ML estimates

- Si2C (disilicon carbide) (space group I4_1/amd), (112) slab: ML-RPBE adsorption energy of H by RPBE -0.7 eV
- (0001) Sr2MgHgSn2 surface (space group P3m1): ML-BEEF-vdW, on RPBE's structures adsorption energy of O by BEEF-vdW -1.1 eV
- NiRhIrPt2 (space group I4mm), (105) surface: ML-DFT-r2SCAN adsorption energy of NH3 by r2SCAN -1.2 eV
- (010) Al2B3Mo4N16 surface (space group Ibam): ML-RPBE adsorption energy of H by RPBE -1.0 eV
- (11-20) MgNi2Al2 surface (space group P-3m1): ML-RPBE adsorption energy of N by RPBE -0.3 eV
- (101) TiCoGa surface (space group Pnma): ML-RPBE adsorption energy of H by RPBE -0.8 eV
- (100) Zr2Pt2Cu surface (space group P4/mbm): ML-RPBE adsorption energy of N by RPBE -1.1 eV
- AgMg3 (space group Imm2), (011) surface: ML-DFT-r2SCAN adsorption energy of S by r2SCAN -2.2 eV
- (0001) Ti2Ni3Bi3 surface (space group P-31m): ML-RPBE adsorption energy of H by RPBE 0.1 eV
- (100) Ca6Ga2N surface (space group Fm-3m): ML-BEEF-vdW, on RPBE's structures adsorption energy of H by BEEF-vdW -0.7 eV
- (011) Nb3Mo2Pt3C surface (space group C2): an ML model of the study of adsorption in HSE06 (starting from r²SCAN's structures) adsorption energy of CO by HSE06 -2.3 eV
- Fe3Ge5Pt6Rh3 (space group C2/m), (100) surface: an ML model of the study of adsorption in HSE06 (starting from r²SCAN's structures) adsorption energy of OH by HSE06 0.2 eV
- MgFeAl2 (space group Cmcm), (111) surface: an ML model of the study of adsorption in HSE06 (starting from r²SCAN's structures) adsorption energy of CO by HSE06 -1.6 eV
- BiScO3 (space group P21/m), (10-1) surface: an ML model of the study of adsorption in HSE06+D4 (starting from r²SCAN+rVV10's structures) adsorption energy of CO by HSE06+D4 -0.3 eV
- (101) Hg2Cd surface (space group I4/mmm): an ML model of the study of adsorption in HSE06 (starting from r²SCAN's structures) adsorption energy of H by HSE06 0.6 eV
- (114) Ga3As surface (space group I4/mmm): ML-RPBE adsorption energy of H by RPBE 0.4 eV
- Co4PdAl3 (space group Im-3m), (110) surface: ML-RPBE adsorption energy of C by RPBE 1.5 eV
- Tl3ErSe3 (space group R-3), (0001) surface: an ML model of the study of adsorption in HSE06+D4 (starting from r²SCAN's structures) adsorption energy of CO by HSE06+D4 -0.2 eV
- (001) IrInSn3 surface (space group Cmmm): an ML model of the study of adsorption in HSE06 (starting from r²SCAN+rVV10's structures) adsorption energy of CO by HSE06 -0.9 eV
- (112) Fe6Ga2Al surface (space group I4/mmm): ML-RPBE adsorption energy of N by RPBE -0.4 eV
- CaTa4O11 (space group P6322), (11-22) surface: an ML model of the study of adsorption in HSE06 (starting from r²SCAN's structures) adsorption energy of H by HSE06 0.7 eV
- NiAsS (nickel arsenic sulfide) (space group C2/m), (100) slab: an ML model of the study of adsorption in HSE06 (starting from r²SCAN+rVV10's structures) adsorption energy of H by HSE06 0.0 eV
- (001) OsPd2Pt surface (space group P-42m): ML-RPBE adsorption energy of N by RPBE 0.6 eV
- (0001) Pd2Sb3Te surface (space group P-3m1): ML-RPBE adsorption energy of C by RPBE 4.6 eV
- CaSb2O4 (space group P42/mbc), (110) surface: an ML model of the study of adsorption in HSE06+D4 (starting from r²SCAN's structures) adsorption energy of OH by HSE06+D4 1.5 eV
- ZrTi5N6 (space group C2/m), (131) surface: an ML model of the study of adsorption in HSE06+D4 (starting from r²SCAN's structures) adsorption energy of H by HSE06+D4 -0.1 eV
- (110) TiCuCo2 surface (space group P4/mmm): ML-RPBE adsorption energy of H by RPBE -0.7 eV
- (0001) Ag2PoCl6 surface (space group R-3): ML-DFT-r2SCAN adsorption energy of H by r2SCAN 1.2 eV
- (13-1) Li4CdGe2S7 surface (space group Cc): ML-DFT-r2SCAN adsorption energy of CO by r2SCAN -0.4 eV
- Ir2SnSb (space group Pmmn), (010) surface: an ML model of the study of adsorption in HSE06+D4 (starting from r²SCAN's structures) adsorption energy of S by HSE06+D4 -1.1 eV
- (130) HfZr2ZnPd8Au4 surface (space group Cmcm): ML-RPBE adsorption energy of OH by RPBE -1.1 eV
- Ba3Zr8N12 (space group P-3m1), (10-11) surface: ML-RPBE adsorption energy of O by RPBE -1.1 eV